Machine-learning estimates for known or invented materials (not simulated directly):

## Fe3MoAl2N2 in P3m1, (10-10) surface
an ML model of the study of adsorption in HSE06 (starting from r2SCAN's structures) results
ΔE$_{ads}$(OH) at the HSE06 level: -1.1 eV

## Ge0.9375Sn0.0625/Si0.34375Ge0.65625 on Si(001)
ML-HSE06+SOC results
remark: this method failed a lab check
E$_c$(Si$_{0.34375}$Ge$_{0.65625}$) - E$_c$(Ge$_{0.9375}$Sn$_{0.0625}$): -0.1 eV

## monolayer PbI2 on HfTe2
ML-r2SCAN+rVV10 with HSE06 band edges results
remark: this method failed a lab check
E$_c$ − E$_F$ at the interface: 0.6 eV

## monoclinic Sr$_4$Zr$_3$Ge$_3$O$_{16}$ in C2, (1 1 0) surface plane
ML-r²SCAN results
surface formation energy: 1.2 J/m2